Crystal & Theory & Remark & Mass per unit volume [g/cm^3] \\
\hline
Si$_{17}$Zr$_{16.3}$O$_{66.7}$ glass & ML-r2SCAN+rVV10 & a learned potential made the glass & 3.73 \\
amorphous Ge23Ga33Sb16Te28 & ML-r2SCAN+rVV10 & a learned potential made the glass & 5.52 \\
LaAsTe glass (atomic ratio La:As:Te = 25:12:63) & ML-r2SCAN+rVV10 & a learned potential made the glass & 5.78 \\
Hf$_{23.9}$Al$_{10.2}$Bi$_{1.1}$O$_{64.8}$ glass & ML-r2SCAN+rVV10 & a learned potential made the glass & 8.09 \\